formula; space group; method; result
Ba1 Cr1 Mn2; Fm-3m; ML-DFT (r2SCAN); resistivity times mean free path 27.3 ×10⁻¹⁶ Ω m²
Ca49 Pd1 Sr21; P3121; ML-DFT (r2SCAN); bulk over shear modulus 2.06
Co3 Fe5 Ta6 Ti2 W8; P4/mmm; ML-DFT (r2SCAN); universal anisotropy index 0.169
Ir1 Ni2 Re8; C2/m; ML-DFT (r2SCAN); resistivity times mean free path 11.9 ×10⁻¹⁶ Ω m²
ordered Cs1.5K1.5MoCl6; P21/c; ML-r²SCAN+U+rVV10; elastic constant (C66) 9.6 GPa
Cu6 Sr1 Zn2; P4/mmm; ML-DFT (r2SCAN); volume 15.5 Å³ per atom
Rh5 Te3; P63/mcm; ML-DFT (r2SCAN); Young's modulus 116 GPa
Gd2AlCrO6; R3; ML-hybrid DFT (HSE06); birefringence 0.037